Estimates, from a fitted model

Table. ML-estimated Debye characteristic temperature [K].
Ca3Fe30Cr6Nb6Pb2: 400
YGe2Pd4: 250
O4RhBa2: 350
Nb5Si2Ga: 460
Sr2Co2Sb2OF2: 250
SmOs2: 230
hexagonal Ru0.6Pt0.4 (P6_3/mmc): 410
Ru0.26Rh0.74: 500
Ca5Ga2Sb2H6O16: 460
LaIrIn4Ge2 (P4/mmm): 230
V2Se: 390
cubic Pb0.7Se0.5Sn0.3Te0.5 (Fm-3m): 180
cubic LuMgIr4 (F-43m): 260
TaS0.42Te1.58: 160
Mg4Pd7P6: 270
Pr0.98Sb0.81Te1.0285O0.1815: 220
NbSiC: 680
PH8C1.6Si0.4BrO3: 260
RbIBr2 (rubidium dibromoiodate): 110
trigonal Au0.12Pt0.88Te2 (P-3m1): 200
LaB2Pd2: 290
Mn3B2Ge6O18: 480
SrNi5P3: 400
CaCd2Bi2: 160
Pd3Si5P6: 430
GePt2 (I4/mmm): 240
CaSr(SiO3)2: 540
Ni0.15Au0.85: 180
LuMo6Ge6: 460
CoPd2Te2: 210
Sr3Cr2(SiO4)3: 610
ScZn3: 370